formula, theory, unrelaxed W_sep [J m⁻²]
single-layer InSe contacted by Mo(100), ML-r2SCAN+rVV10, 4.78
single-layer arsenene contacted by Pb(110), ML-r2SCAN+rVV10, 0.42
single-layer ZrNCl contacted by As(0001), ML-r2SCAN+rVV10, 0.22
single-layer GaS contacted by VS2, ML-r2SCAN+rVV10, 0.26